A fitted model's guesses for possibly hypothetical materials (not first-principles results):

| Crystal | Space group | Theory | Hole mass (along c) [m_e] |
|---|---|---|---|
| Co2VO5H | Pnnm | ML-r2SCAN+U | 5.2 |
| SnSrS2 | P4/mmm | ML-r2SCAN+rVV10 | 0.178 |
| C13I8F2N4S | C2/c | ML-r2SCAN+rVV10 | 2.87 |
| Li4NiF6 | R-3c | ML-r2SCAN+U | 12.5 |
| Dy3Ca6S2O18F | P-1 | ML-r2SCAN meta-GGA | 6.9 |
| Li2Cs4SbP | Amm2 | ML-r2SCAN+rVV10 | 5.0 |
| Ag2Ce2RbKSe6 | Cmcm | ML-r2SCAN+rVV10 | 2.28 |
| RaZrAl2O6 | Ccc2 | ML-r2SCAN meta-GGA | 3.2 |
| MgCa2S3 | Pnma | ML-r2SCAN+rVV10 | 1.12 |
| UNa7O6 | R3 | ML-r2SCAN meta-GGA | 41 |
| C19H16O3 | P-1 | ML-r2SCAN+rVV10 | 5.2 |
| Cs2ZnPbI6 | R3 | ML-r2SCAN+U+rVV10 | 1.08 |